Learned estimates of DFT results (not first-principles results)

At the ML model of a dielectric-dependent hybrid+SOC level, the β-AlGa0.75In0.25O3–β-Al1.5In0.25Ga0.25O3 heterointerface, strained to β-Al0.75In0.25GaO3 (010) (remark: this method failed a lab check) shows an electron barrier from the first layer into the second of 0.35 eV.
According to an ML model of a dielectric-dependent hybrid+SOC, the β-Al1.5In0.25Ga0.25O3–β-Ga1.5In0.5O3 heterointerface, strained to β-AlIn0.5Ga0.5O3 (001) (remark: this method failed a lab check) has an electron barrier from the first layer into the second of -1.13 eV.
According to an ML model of a dielectric-dependent hybrid+SOC, La0.5Bi0.5Ga0.5Sc0.5O3/LuAlO3 on PbZr0.5Hf0.5O3(001) (remark: this method failed a lab check) has an electron barrier from the first layer into the second of 1.93 eV.
According to an ML model of a dielectric-dependent hybrid+SOC, the YAl0.25Lu0.75O3–LaGa0.25Al0.75O3 heterointerface, strained to YGa0.75Sc0.25O3 (001) (remark: this method failed a lab check) has an electron barrier from the first layer into the second of -0.90 eV.
At the ML model of a dielectric-dependent hybrid+SOC level, the KNb0.5Ta0.5O3–Pb0.5Ba0.5SnO3 heterointerface, strained to PbSnO3 (001) (remark: this method failed a lab check) shows an electron barrier from the first layer into the second of -0.15 eV.
At the ML model of a dielectric-dependent hybrid+SOC level, the β-In0.5Al0.5GaO3–β-Ga2O3 heterointerface, strained to β-Al0.5In0.5GaO3 (001) (remark: this method failed a lab check) shows an electron barrier from the first layer into the second of -0.09 eV.
According to an ML model of a dielectric-dependent hybrid+SOC, the NaSb0.5Ta0.5O3–SrGe0.5Hf0.5O3 heterointerface, strained to K0.5Na0.5NbO3 (001) (remark: this method failed a lab check) has an electron barrier from the first layer into the second of 2.07 eV.
At the ML model of a dielectric-dependent hybrid+SOC level, the SrTi0.75Hf0.25O3–KNbO3 heterointerface, strained to SrHfO3 (001) (remark: this method failed a lab check) shows an electron barrier from the first layer into the second of -0.67 eV.